compound	space group	case	functional	remark	result
Sr2YMoO	P-4m2	-	ML-r²SCAN	-	reflectance (633 nm) 47.4 %
Pnma YAlO3(001) on P2/c Lu2WO6(001)	-	-	ML-r²SCAN+rVV10	-	interface dipole -0.03 eV
La3ScO6	R-3	interstitial La, in the growth that favours it most	ML-r²SCAN with HSE06 band edges	further charges may be stable	formation energy with Fermi level at valence band top (charge -1) 8.98 eV
rhombohedral CoYTe3	R-3, rhombohedral	-	ML-r²SCAN+rVV10	-	vibrational free energy (200 K) -9.1 meV/atom
hexagonal Tm2LuAl3Sn3	P63/mmc, hexagonal	-	ML-r²SCAN	-	interband ε2 (0.75 eV) 43.9
triclinic Ba15TaZr4Ti12O48	P1, triclinic	-	ML-r²SCAN	-	Young's modulus 206 GPa
orthorhombic Pr3NbO7	Pmn21, orthorhombic	-	ML-r²SCAN	-	hole Frohlich coupling 5.4
hexagonal NbCo5Si3	P63/m, hexagonal	-	ML-r²SCAN	-	volume 11.4 Å³ per atom
monoclinic NdGdSe2Cl2O6	Cm, monoclinic	at 300 K	ML-r²SCAN	-	lattice thermal conductivity in 100 nm grains 0.98 W/(m K)
monoclinic LiSrLuO3	P21/m, monoclinic	-	ML-r²SCAN shifted to the HSE06 gap	-	refractive index at long wavelengths 1.83
InSn2O4	I-42d	-	ML-r²SCAN+rVV10	-	volume 15.1 Å³ per atom
monoclinic Sc2HfZn8	C2/m, monoclinic	-	ML-r²SCAN	-	highest plasma frequency 4.06 eV